Compound	Symmetry	Method	Energy width ΔE of the hyperbolic window [eV]
Sr2HgAuAl4	Amm2	ML-DFT (r2SCAN)	0.000